Output of a DFT surrogate for possibly hypothetical materials (not calculations).

[ML-r2SCAN+rVV10 with HSE06 band edges] HfS₂(0001) (P3̄m1) on Ge(110) (Fd3̄m), coincidence cell 3: valence-band edge of HfS₂ above that of Ge = -1.5 eV
[ML-r2SCAN+rVV10 with HSE06 band edges] SiS₂(100) (Ibam) covered by TaB₂(0001) (P6/mmm) (remark: this method failed a lab check): barrier height ΦBn = 2.1 eV
[ML-HSE] Hg3SnSe2F6 in P-3m1: estimated band gap Eg = 4.0 eV
[ML-HSE] Sc₃AsO₇ in C222₁: optical dielectric constant = 4.1
[ML-HSE] Sr₂AlSbS₅ in Pmma: estimated band gap Eg = 2.7 eV
[ML-r2SCAN+rVV10 with HSE06 band edges] LiC(011) (Immm) on Si(111) (Fd3̄m), coincidence cell 2: valence-band edge of LiC above that of Si = -3.0 eV
[ML-r2SCAN+rVV10] CuGaTe₂(110) (I4̄2d) on a GeTe(110) (Fm3̄m) substrate, coincidence cell 2 (remark: this method failed a lab check): work of interfacial separation = 0.7 J m-2
[ML-r²SCAN] Ca2PdIn8 in P4/mmm: Drude plasma frequency = 5.4 eV
[ML-r2SCAN+rVV10] Ca4SnSb in I4mm: modulus of elasticity in shear = 24 GPa
[ML-r²SCAN] AgGaO₂ in P6₃/mmc: optical dielectric constant = 5.6
[ML-r²SCAN] Al in Rh at 600 K: GB segregation free energy = -0.2 eV
[ML-r2SCAN+rVV10 with HSE06 band edges] TlAsS₂(001) (P2₁/c) covered by HfN(100) (Fm3̄m) (remark: this method failed a lab check): barrier height ΦBn = 0.8 eV
[ML-r2SCAN+rVV10] amorphous Zr₂₄.₇Si₇.₃Ti₁.₃O₆₆.₇ (remark: a learned potential made the glass): formation energy per atom (E_form) = -3.5 eV/atom
[ML-r²SCAN] LiBaPO₄ in C2/c (remark: without LO-TO splitting): ω_max(Γ) = 1078 1/cm
[ML-r2SCAN+rVV10] amorphous Sb52Se16Ti32 (remark: a learned potential made the glass): formation energy per atom (E_form) = -0.3 eV/atom
[ML-r²SCAN] amorphous Si₂₈.₈Y₄.₄Mg₃.₇O₅₃.₇N₉.₅ (remark: a learned potential made the glass): formation energy per atom (ΔEf) = -2.7 eV/atom
[ML-r2SCAN+rVV10] C₁₀H₆O₂N₂F₆ in P1̄: electron effective mass m* = 5 m_0
[ML-r²SCAN] RbTiON in I2₁2₁2₁: ΔEf = -2.0 eV/atom
[an ML model of a dielectric-dependent hybrid + spin-orbit coupling] junction between PbHf₀.₇₅Ge₀.₂₅O₃ and NaNbO₃, coherently strained to (001)-oriented SrTiO₃ (remark: this method failed a lab check): valence-band edge of PbHf₀.₇₅Ge₀.₂₅O₃ above that of NaNbO₃ = 1.0 eV
[ML-r²SCAN] Ti₂Ga₂N in P2₁/m, V(N)× defect, nitrogen chemical potential at its upper limit: defect formation energy = 3.8 eV
[ML-r²SCAN] Gd₅Si₃/GaP(110): areal energy density of the interface = -0.9 J m-2
[ML-r2SCAN with HSE06 band edges] ZnAl2O4 in Fd-3m, Au on O's site (remark: further charges may be stable): (+/0) thermodynamic transition level above the valence band edge = 3.4 eV
[ML-r²SCAN] Ti5Ru8Ge3 in Pm-3m: modulus of elasticity in shear = 131 GPa
[ML-r2SCAN+rVV10] Ir(111) on Li3PO4(010) (lithiophosphate structure) (remark: this method failed a lab check): work of separation (WoS) = 0.7 J m-2
[ML-r²SCAN] Ba₂LaSiN₂F₉ in P2₁/m, at a temperature of 300 K: isotopically pure κph = 1.0 W/(m K)
[ML-r²SCAN] HfIr3 in R-3m, (10-11) surface: electron work function = 4.5 eV
[ML-r²SCAN] ZrHf2N2 in R-3m: modulus of elasticity in shear = 140 GPa
[ML-r2SCAN+rVV10] Bi₂NiSiS₆(111) surface in Pnma, from the bulk band edges: ionization energy = 5.6 eV
[ML-r²SCAN] K₂Na(NH₂)₃ in P4₂/m: κL (avg., isotopically pure, 300 K, r2SCAN-BTE) = 1.2 W/(m K)
[ML-LDA] LaAu(102) surface in P4/nmm: electron work function = 3.2 eV
[ML-r²SCAN] Ca₆CrRuN₆(022̄1) surface in R3: electron work function = 2.5 eV
[ML-r2SCAN+rVV10] amorphous As20Te40S26Se14 (remark: a learned potential made the glass): Young's modulus E = 17 GPa